Compound	Symmetry	Case	Theory	Remark	Result
PdAg6F12	R-3	-	ML-r2SCAN	without LO-TO splitting	highest Γ-point phonon frequency 516 cm-1
80.9ZrO2·9.3Ga2O3·9.8TiO2 glass	-	-	ML-r2SCAN with HSE06's shift	a learned potential made the glass; this method failed a lab check	predicted Tauc bandgap Eg 4.59 eV
Cu8SiSe6	Pmn21	-	ML-r2SCAN+rVV10	without LO-TO splitting	highest Γ-point phonon frequency 404 cm-1
barium calcium tungsten oxide	Fm-3m	(1 1 0) face	ML-r2SCAN+rVV10	-	valence band maximum below the vacuum level 5.28 eV
amorphous SiO2–HfO2 dielectric stack incorporating a layer of La–Zr–O with cation fractions of 75% La and 25% Zr	-	-	ML-r2SCAN	a learned potential made the glass; this method failed a lab check; the HfO2 is largely crystalline	threshold voltage shift ΔVth -0.522 V
In0.875Ga0.125As/Al0.5625Ga0.4375As0.3125Sb0.6875 on GaSb(001)	-	-	ML-HSE06 + SOC	this method failed a lab check	Ev(In0.875Ga0.125As) - Ev(Al0.5625Ga0.4375As0.3125Sb0.6875) -0.23 eV
tungsten disilicide/N-terminated diamond(001) stack	-	-	ML-r2SCAN with HSE06 band edges	this method failed a lab check	Ec − EF at the interface 3.20 eV
43.9Ta2O5·56.1HfO2 glass	-	-	ML-r2SCAN	a learned potential made the glass	static dielectric constant 18.3
MgSm2O4	Pbam	-	ML-r2SCAN	-	bulk modulus 136 GPa
EuOCl	R-3m	Cl vacancy	ML-DD-RSH-CAM	further charges may be stable	(0/+) charge transition level above the VBM 3.73 eV
BiCrO3	P-1	-	ML-r2SCAN+U	-	formation energy -1.87 eV/atom
barium fluosilicate	R-3m	W substitutional on Si	ML-DD-RSH-CAM	further charges may be stable	acceptor ionization energy (-/0) 9.09 eV